At the ML-r²SCAN + spin-orbit coupling level, monoclinic In3PO3 (C2/m, no. 12) shows a VB spin splitting of 0.00 meV. At the ML-r²SCAN+rVV10 level, monoclinic ordered Mg0.5Zn0.5S (Cm, no. 8) shows a vibrational free energy at 298 K of 2 meV per atom.